## triclinic TiNbO4 (P-1), pair of Nb_Ti and Ti_Nb antisite defects, charge: 0
ML-DFT-r2SCAN results
swap energy ΔE_swap for two nearby atoms: 0.03 eV

## Ga44Se56 glass
ML-r2SCAN+rVV10 results
remark: a learned potential made the glass
Young modulus: 41.9 GPa